| Crystal | Symmetry | Theory | Conduction spin splitting coefficient α [eV Å] |
|---|---|---|---|
| Si4H10N8O6Sr | P-1 | ML-r2SCAN+SOC | 0.000 |
| Al3P6S2N3Cl6 | P21/c | ML-r2SCAN+SOC | 0.000 |